A fitted model's guesses for real and hypothetical materials

With ML-r²SCAN+U, we obtain for YMg2TiMn6O13 in #14 a hole effective mass mp* of 6 m0.